crystal & symmetry & method & remark & result \\
\hline
cubic Bi2Mg9Te6 & I213, #199 & ML-HSE & - & predicted electronic band gap 2.05 eV \\
Dy2Mn2O7 pyrochlore & - & ML-r2SCAN, without spin-orbit coupling, averaged at 300 K & - & mean hole effective mass m_h* 1.96 mₑ \\
cubic YPt3(111)/cubic Nb3Te(100) junction & - & ML-r2SCAN+rVV10 & this method failed a lab check & work of interfacial separation 3.67 J/m^2 \\
interface between Sn3Lu and amorphous Al2O3 & - & ML-r²SCAN & a learned potential made the glass; this method failed a lab check & effective work function 3.90 eV \\
orthorhombic LiRhZrO4 & Imma, #74 & ML-r²SCAN & - & m_h 2.69 mₑ \\
ZnTiAs2O6 & Cm & ML-PBEsol+U & without LO-TO splitting & ω_max(Γ) 835 cm⁻¹ \\
melt-quenched amorphous Ta-Sb-S (32 at.% Sb and 16 at.% S, balance Ta) & - & ML-r2SCAN+rVV10 & a learned potential made the glass & volumetric mass density 11.07 g/cc \\
orthorhombic ordered YSi0.4Ge0.6 & Cmcm, #63 & ML-r²SCAN & without LO-TO splitting & ω_max(Γ) 331 cm⁻¹ \\
triclinic Cu5O2(VO4)2 & P-1, #2 & ML-HSE06, on the structure from r2SCAN+U & - & electronic contribution to the relative permittivity at the HSE06 level 4.42 \\
cubic Ti3AlN(110) on a tetragonal SnO(001) substrate & - & ML-r2SCAN+rVV10 with HSE06 band edges & this method failed a lab check & barrier height Φ_Bn -0.05 eV \\
Np2O2Se & I4/mmm & ML-HSE & - & predicted electronic band gap 1.66 eV \\
melt-quenched amorphous hafnium zirconium silicon aluminum oxide (Hf0.37Zr0.25Si0.22Al0.16O1.92) & - & ML-r2SCAN+rVV10 & a learned potential made the glass & formation energy relative to the pure elements -3.45 eV per atom \\